Predictions of a model fitted to DFT (not simulated directly):

We ran ML-r²SCAN on Ca<sub>2</sub>Lu<sub>3</sub>Ni<sub>4</sub>Ge<sub>9</sub>Ru<sub>4</sub> (No. 6) and found that its ω<sub>p</sub> is 2.94 eV.

We ran ML-r²SCAN on La<sub>3</sub>Mg<sub>2</sub>CoSi<sub>2</sub>Pd (No. 123) and found that its ω<sub>p</sub> is 2.52 eV.

When intermetallic W<sub>2</sub>CoRh<sub>5</sub> (No. 38) is calculated with ML-r²SCAN, the ω<sub>p</sub> is 3.06 eV.

When indium gallium sulfide (InGaS<sub>2</sub>) (No. 140) is calculated with ML-r2SCAN+rVV10, from the Fermi surface, the average Drude plasma frequency is 0.68 eV.

When Y<sub>2</sub>Mg<sub>14</sub>Zn<sub>3</sub>Ag<sub>4</sub>Au (No. 123) is calculated with ML-r²SCAN, the ω<sub>p</sub> is 4.82 eV.

We ran ML-r²SCAN on Y<sub>3</sub>Sc<sub>10</sub>In<sub>4</sub>Ni<sub>2</sub>Ag<sub>4</sub> (No. 71) and found that its ω<sub>p</sub> is 1.84 eV.

We ran ML-r²SCAN on strontium zinc silicide (Sr<sub>4</sub>Zn<sub>3</sub>Si<sub>20</sub>) (No. 223) and found that its ω<sub>p</sub> is 2.01 eV.

We ran ML-r²SCAN on intermetallic PtCuIn<sub>4</sub> (No. 123) and found that its ω<sub>p</sub> is 7.33 eV.

When Lu2Ga5Ag5 (Pmmm) is calculated with ML-r²SCAN, the ω<sub>p</sub> is 4.81 eV.

When Lu3Rh7P4 (C2/m) is calculated with ML-r²SCAN, the ω<sub>p</sub> is 2.58 eV.

We ran ML-r²SCAN on nickel rhodium boride (NiRh<sub>3</sub>B<sub>3</sub>) (No. 62) and found that its ω<sub>p</sub> is 3.20 eV.

We ran ML-r²SCAN on intermetallic Ag<sub>2</sub>ZnAl<sub>2</sub> (No. 15) and found that its ω<sub>p</sub> is 6.60 eV.